Estimates from a network trained on simulations for known or invented materials (not first-principles results).

When P4/mmm FeNi(100) on I-42d CuInS2(110) is calculated with ML-r2SCAN+rVV10 (remark: this method failed a lab check), the separation work is 2.27 J/m^2.
We ran ML-r2SCAN+rVV10 on cubic NaCl(100) grown on cubic CdTe(110), fit 2 (remark: this method failed a lab check) and found that its separation work is 0.15 J/m^2.
We ran ML-r2SCAN+rVV10 on cubic Cu(100) grown on tetragonal Cu2CdSnS4(001) (remark: this method failed a lab check) and found that its separation work is 1.36 J/m^2.
We ran ML-r2SCAN+rVV10 on cubic V3Sb(110) grown on tetragonal MgGeAs2(001) (remark: this method failed a lab check) and found that its separation work is 3.95 J/m^2.
We ran ML-r2SCAN+rVV10 on cubic Au(100) grown on hexagonal MoN(10-10), fit 3 (remark: this method failed a lab check) and found that its separation work is 2.32 J/m^2.
We ran ML-r2SCAN+rVV10 on cubic TiC(100) grown on cubic BaSnO3(110) (remark: this method failed a lab check) and found that its separation work is 1.34 J/m^2.
We ran ML-r2SCAN+rVV10 on trigonal MgAl2C2(0001) grown on cubic Rb2S(110), fit 2 (remark: this method failed a lab check) and found that its separation work is 0.44 J/m^2.
When Pa-3 CuS2(100) on Pnnm FeP2(101) is calculated with ML-r2SCAN+rVV10 (remark: this method failed a lab check), the separation work is 1.58 J/m^2.
When orthorhombic GdAlO3(100) grown on tetragonal Li2CN2(100) is calculated with ML-r2SCAN+rVV10 (remark: this method failed a lab check), the separation work is 1.10 J/m^2.
When rhombohedral NiS(11-20) grown on tetragonal SrS2(112), fit 2 is calculated with ML-r2SCAN+rVV10 (remark: this method failed a lab check), the separation work is 0.89 J/m^2.
We ran ML-r2SCAN+rVV10 on orthorhombic GeSe(100) grown on cubic SrSe(100) (remark: this method failed a lab check) and found that its separation work is 0.45 J/m^2.
When Pnma La2TiO5(100) on 4H SiC(11-20) is calculated with ML-r2SCAN+rVV10 (remark: this method failed a lab check), the separation work is 2.24 J/m^2.
We ran ML-r2SCAN+rVV10 on cubic AgCl(110) grown on trigonal CaMg2Sb2(10-11) (remark: this method failed a lab check) and found that its separation work is 1.03 J/m^2.
When cubic LuMg(110) grown on cubic HfN(100) is calculated with ML-r2SCAN+rVV10 (remark: this method failed a lab check), the separation work is 2.24 J/m^2.
When tetragonal FePd(101) grown on trigonal Ag2F(01-11) is calculated with ML-r2SCAN+rVV10 (remark: this method failed a lab check), the separation work is 2.20 J/m^2.
We ran ML-r2SCAN+rVV10 on P63/mmc MnBi(10-10) on P6/mmm HfB2(10-11) (remark: this method failed a lab check) and found that its separation work is 1.70 J/m^2.